Surrogate-model predictions

ML-r²SCAN+rVV10 gives the InNbO4 (110) (P2/c)/K3AuO (110) (Pm-3m) interface a work of separation of 0.91 J/m².

ML-r²SCAN+rVV10 predicts that the CuAl (11-2) (C2/m)/WC (10-10) (P-6m2) interface has a work of separation of 3.12 J/m².

ML-r²SCAN+rVV10 gives the PrMg2 (111) (Fd-3m)/Ti2GaC (0001) (P63/mmc) interface a work of separation of 2.75 J/m².

ML-r²SCAN+rVV10 predicts that I-4 BAsO4(100) on P42/mmc PtS(110) has a work of separation of 0.43 J/m².